Estimated by a model fitted to DFT

estimated r2SCAN+rVV10 gives R-3m AgScO2(01-12) on Pnma BaCu2S2(100) a work of separation of 1.07 J/m².

estimated r2SCAN+rVV10 predicts that Al (100) (Fm-3m) on Co2MnAl (111) (Fm-3m) has a work of separation of 4.23 J/m².

estimated r2SCAN+rVV10 gives the Pt (001)/Nb2C (01−12) interface (remark: this method has passed no lab check, and failed one on pairs that react) a work of separation of 4.96 J/m².

estimated r2SCAN+rVV10 predicts that Fm-3m NiSi2(111) on P-31c Ti3O(0001) has a work of separation of 3.92 J/m².